Values estimated by a neural network for real and hypothetical materials (not calculations):

formula, space group, case, method, E_vac − E_VBM [eV]
(011) BeKB3O6 surface, "C222_1, No. 20", from the bulk band edges, ML-r2SCAN, 7.3
(010) SrZnSiO4 surface, "Cmcm, No. 63", from the bulk band edges, ML-HSE06, 7.5
(11-1) V2Sb6Mo3O22 surface, "C2/m, No. 12", from the bulk band edges, ML-r2SCAN+rVV10, 6.5
(100) AlSi3C3N surface, "Pmn2_1, No. 31", from the bulk band edges, ML-r2SCAN, 5.7
(101) ordered CaZn1.5Cd0.5SeO2 surface, "I-42d, No. 122", from the bulk band edges, ML-HSE06, 5.6
(100) PbSnKAs2 surface, "P-1, No. 2", from the bulk band edges, ML-HSE06, 3.5
(10-1) BePO2N surface, "Cm, No. 8", from the bulk band edges, ML-r2SCAN, 7.7
(012) Cr2P4O13 surface, "P2_1/c, No. 14", from the bulk band edges, ML-r2SCAN+U, 7.8
(021) CuBa2F6 surface, "Cmce, No. 64", from the bulk band edges, ML-r2SCAN, 5.8
(20-1) CoAc2NaGeO8 surface, "P2_1/c, No. 14", from the bulk band edges, ML-HSE06, 6.3
(100) ZrSrAs2 surface, "P4/nmm, No. 129", from the bulk band edges, ML-r2SCAN, 4.1
HfTiO4, I41md, "(110) surface, from the bulk band edges", ML-r2SCAN, 7.7